Properties predicted by machine learning for real and hypothetical materials:

Compound  Space group  System  Functional  Remark  Result
Hg0.6875Zn0.1875Cd0.125S0.1875Te0.8125/Cd0.125Mg0.875Te on CdTe(001)  -  -  ML-HSE06 + spin-orbit coupling  this method failed a lab check  barrier height for electrons going from Hg0.6875Zn0.1875Cd0.125S0.1875Te0.8125 to Cd0.125Mg0.875Te 1.72 eV
Cs7B8O3  R-3m, rhombohedral  (0001) face  ML-r2SCAN meta-GGA  -  workfunction 2.09 eV